These calculated values have been blurred a little, so none is exact

With approximate HSE06, we obtain for N on O's site next to Si on Hf's site in HfO2 in Pca21 a transition level above valence band (+1/-1) of 2.43 eV.

With approximate HSE06, we obtain for a missing nitrogen atom in alpha-GaN a ε(+3/+1) referenced to the valence band edge of 0.65 eV.

Calculations on a nearest-neighbor pair of germanium in place of one aluminum atom and calcium at an aluminum site in wurtzite AlN in P63mc with approximate HSE06 yield a E(0/-2) − E_VBM of 5.14 eV.

With approximate HSE06, we obtain for the nearest-neighbour pair of one Si atom in place of a host Hf atom and a single Sr atom replacing Hf in HfZrO4 in Pc (an ordered alloy) (remark: the host may rearrange around Si_Hf–Sr_Hf(0)) a position of the 0/-2 level above the VBM of 1.9 eV.

Calculations on B on the Mg site next to a vacant O site in MgO in Fm-3m with approximate HSE06 (remark: B_Mg–v_O can rearrange into a lower defect) yield a +1/0 charge-state transition energy above the VBM of 5.89 eV.

Calculations on the first-neighbour pair formed by a vacant In site and Al substituting for Zn in InGaZnO4 in P2/m (an ordered alloy) with approximate HSE06 (remark: Al_Zn–v_In(+1) can rearrange into a lower defect; the host may rearrange around Al_Zn–v_In(+1); Al_Zn–v_In can rearrange into a lower defect) yield a thermodynamic charge transition level (+1/-1) from the valence band of 0.97 eV.

With approximate HSE06, we obtain for the Al_Ge-V_O complex in quartz-type GeO2 a transition level for +1/0 relative to the VBM of 3.28 eV.

With approximate HSE06, we obtain for the nearest-neighbour pair of a vacancy on the Se sublattice and one N atom in place of a host Se atom in bulk 2H-WSe2 a ε(0/-1) referenced to the valence band edge of 0.99 eV.

Calculations on Ba substituting for Zr in monoclinic ZrO2 with approximate HSE06 (remark: the host may rearrange around Ba_Zr(+1); a lower state of Ba_Zr(+1) may be missing; the host may rearrange around Ba_Zr(0)) yield a location of ε(+1/0) above the valence band edge of 0.52 eV.

Calculations on N on O's site next to a vacancy of O in β-Ga2O3 with approximate HSE06 yield a (+1/-1) level measured from the valence band maximum of 3.37 eV.

Calculations on the nearest-neighbour pair of a single O vacancy and the O vacancy in hexagonal La2O3 with approximate HSE06 yield a transition level for 0/-1 relative to the VBM of 4.94 eV.

With approximate HSE06, we obtain for a nearest-neighbor pair of tin in place of one silicon atom and substitutional sulfur on the oxygen sublattice in α-quartz SiO2 a thermodynamic charge transition level (+1/0) from the valence band of 1.51 eV.

With approximate HSE06, we obtain for Mg at a site normally held by Al next to Ti occupying one Al site in alpha-Al2O3 a thermodynamic -1/-2 level above the valence band of 6.49 eV.

Calculations on H at an interstitial site with Si at a site normally held by Hf as its nearest neighbour in HfSiO4 in I41/amd with approximate HSE06 yield a ε(+1/-1) − E_V of 4.11 eV.

With approximate HSE06, we obtain for the nearest-neighbour pair of the C interstitial and C substituting for Si in diamond cubic Si in Fd-3m (remark: at or just beyond a band edge in HSE06) a location of ε(+1/0) above the valence band edge of -0.02 eV.

Calculations on one H atom in an interstitial position as a nearest neighbour of Si substituting for Ga in 3C-GaP with approximate HSE06 yield a ε(+2/0) above the valence band maximum of 0.62 eV.

Calculations on a complex of an Al_Y substitution and interstitial O in bixbyite Y2O3 with approximate HSE06 yield a thermodynamic 0/-2 level above the valence band of 2.4 eV.

Calculations on substitutional rhenium on the tungsten sublattice in bulk 2H-WS2 with approximate HSE06 (remark: the donor level of Re_W is probably too deep) yield a transition level for 0/-1 relative to the VBM of 1.23 eV.

With approximate HSE06, we obtain for a complex of N replacing a C atom and an O_C substitution in 3C-SiC in F-43m a transition level above valence band (+3/+2) of 1.63 eV.

Calculations on a complex of Si at a Sc site and the Sc vacancy in cubic Sc2O3 with approximate HSE06 yield a -2/-4 charge-state transition energy above the VBM of 5.29 eV.

Calculations on a complex of a V_O vacancy and a vacant Zn site in wurtzite ZnO in P63mc with approximate HSE06 yield a transition level above valence band (+1/0) of 0.61 eV.

Calculations on a complex of substitutional N on the B sublattice and a H atom at an interstitial site in h-BN in P63/mmc with approximate HSE06 yield a ε(+1/0) referenced to the valence band edge of 2.58 eV.

Calculations on N on P's site next to a vacancy of P in ZB InP with approximate HSE06 yield a +3/+1 ionization level above the VBM of 0.15 eV.